Rough figures, taken from calculations and perturbed at random

When a nearest-neighbor Oᵢ–Nb_Zr pair in baddeleyite (ZrO₂) is calculated with approximate HSE06, the E_b (neutral pair from neutral constituents, isolated defects minus complex) is 1.68 eV.